Task: estimate the ML-r2SCAN result for Ag4Al10O15(OH)4 (C2/c).
Answer: bulk modulus 157 GPa

Task: estimate the ML-HSE06 result for CdSbO2I (P21/m, monoclinic).
Answer: electronic permittivity 5.1

Task: estimate the ML-r2SCAN result for Y3Co4B4N3 (C2/m, monoclinic).
Answer: formation energy -0.9 eV/atom

Q: What does ML-HSE06+D3 give for Na2Si3P3 (P1, triclinic)?
A: The estimated band gap is 1.9 eV.

Q: What does ML-HSE06 give for TiEuNbO6 (P-31c)?
A: The estimated band gap is 3.3 eV.

Task: estimate the ML-r2SCAN result for amorphous Si45Y29Ir26 oxynitride with 55% N (remark: a learned potential made the glass).
Answer: static dielectric constant 15

Task: estimate the ML-r²SCAN+U result for PtVO4 (I41md, tetragonal).
Answer: bulk modulus 257 GPa

Q: What does ML-r2SCAN give for K2TeO2F4 (I4/m, tetragonal) (temperature: 300 K)?
A: The isotopically pure lattice thermal conductivity is 0.9 W/(m K).